Machine-learning estimates, not calculations

formula  functional  remark  result
Al (111)/Si (110) junction  ML-predicted r2SCAN+rVV10  this method failed a lab check: work of separation  work per unit area to separate the interface into two free surfaces 1.9 J/m²
SiO2 (0001) (quartz structure)–Hf (0001) interface  ML-predicted r2SCAN+rVV10  this method failed a lab check: a work of adhesion's change between two substrates  reversible work per unit area to separate the interface into two free surfaces 0.4 J/m²
Cmcm TiSi2(010) on Pna21 ZnSiN2(010)  ML-predicted r2SCAN+rVV10  this method failed a lab check: work of separation  work per unit area to separate the interface into two free surfaces 3.2 J/m²
P4/mmm CuAu(001) on F-43m GaSb(100)  ML-predicted r2SCAN+rVV10  this method failed a lab check: work of separation  work per unit area to separate the interface into two free surfaces 2.1 J/m²